Sn<sub>0.9</sub>O<sub>0.1</sub> is characterized by an ML-estimated room-temperature resistivity of 40.8 microhm-centimetres.